# Learned estimates of DFT results for known or invented materials (not first-principles results)

Q: What does ML-DFT-r2SCAN give for Pb5PdTiTa5 in P-6?
A: The shear modulus is 32 GPa.

Task: estimate the ML-r2SCAN+rVV10 result for InVBaSbSe7 in P2_1/m.
Answer: shear modulus 16 GPa

Q: What does ML-DFT-r2SCAN give for Os8Hf7Sc in P4/mmm?
A: The shear modulus is 127 GPa.

Task: estimate the ML-r2SCAN+U result for Cu3HgMnAsO6 in P21.
Answer: shear modulus 27 GPa

Q: What does ML-r2SCAN+D4 give for ThP2O7 in Pca2_1?
A: The shear modulus is 30 GPa.

Task: estimate the ML-DFT-r2SCAN result for Al7AuBa2 in P4mm.
Answer: shear modulus 39 GPa

Task: estimate the ML-DFT-r2SCAN result for Y3NS3 in P-1.
Answer: shear modulus 40 GPa

Task: estimate the ML-r2SCAN+rVV10 result for K3Cs2F5(FH)5 in Pmn21.
Answer: shear modulus 10 GPa

Task: estimate the ML-DFT-r2SCAN result for Ga5NiSc2 in I4/mmm.
Answer: shear modulus 62 GPa

Q: What does ML-DFT-r2SCAN give for AuIn6Mg in Fm-3m?
A: The shear modulus is 8 GPa.

Q: What does ML-DFT-r2SCAN give for cubic Rh2CuO4?
A: The shear modulus is 42 GPa.

Task: estimate the ML-r2SCAN+rVV10 result for VTiGe4 in F222.
Answer: shear modulus 103 GPa